SrAlO₄B in Pccn by ML-r2SCAN meta-GGA → DOS-weighted average phonon frequency ωav 501 1/cm